Ba3Zr2O7 (space group I4/mmm), Zr on Ba's site, in the growth that favours it most by ML-r²SCAN with HSE06 band edges (remark: further charges may be stable) => formation energy with Fermi level in mid gap -0.55 eV
orthorhombic BeSe (beryllium selenide) (space group Cmcm), nitrogen on the selenium site by an ML model of the study of a defect (r²SCAN+rVV10, against HSE06's band edges) (remark: further charges may be stable) => defect's formation energy in mid-gap, under the growth that favours it 1.43 eV